Estimates, from a fitted model

Columns: ML-estimated refractive index; ML-estimated band-gap energy [eV]; ML-estimated bulk modulus [GPa]; ML-estimated highest Γ-point phonon frequency [wavenumbers]
Pb0.552Ba0.2457Cu0.0273Sr0.175F2 1.63 4.32 55 414
Cd0.33Zn0.67O (P6_3mc, No. 186) 2.09 2.57 127 564
P-3m1 Cs3NaSe2O8 1.58 5.46 26.4 913
Ba0.04TePb1.96O5 2.31 3.16 71 732
Zn0.95Cd0.05F2 1.50 7.76 99 524
TlOI 2.56 1.84 26.5 513
Gd2NbO7Y 2.09 4.05 139 847
Sn0.97Zn0.03Br2 2.42 3.15 18.9 182